Surrogate-model predictions

Task: estimate the ML-r²SCAN+rVV10 result for Na(110) on WB(112) (α-MoB structure) (remark: this method has passed no lab check, and failed one on pairs that react).
Answer: interface separation energy 1.48 J/m^2

Q: What does ML-r²SCAN+rVV10 give for cubic PtSn₂(110) deposited on tetragonal SnO₂(110) (remark: this method failed a lab check: work of separation)?
A: The work of separation per unit area is 0.96 J/m^2.